Surrogate-model predictions (not calculations):

ML-r²SCAN+rVV10 run on Cd3BeSe4 [P-43m], (210) surface, from the bulk band edges finished: IP = 6.1 eV
ML-HSE run on Cs₁₀SiSn₂Ge₁₇ [I4̄c2], (3 1 0) face, from the bulk band edges finished: IP = 3.2 eV
ML-r²SCAN run on Cs₃TiF₇ [P4/mbm], (1 1 0) face, from the bulk band edges finished: IP = 5.8 eV
ML-r²SCAN+U run on KFe(AsO₄)₂ [C2/m], (1 0 0) face, from the bulk band edges finished: IP = 8.7 eV
ML-HSE run on Zn₂BaO₃ [Imm2], (0 1 0) face, from the bulk band edges finished: IP = 5.8 eV
ML-HSE run on YAgF₄ [Pnma], (2 1 0) face, from the bulk band edges finished: IP = 7.6 eV
ML-r²SCAN run on Nb2O5 [C2/c], (100) surface, from the bulk band edges finished: IP = 8.0 eV
ML-r²SCAN+rVV10 run on Ca2GeSe4 [Pnma], (100) surface, from the bulk band edges finished: IP = 6.5 eV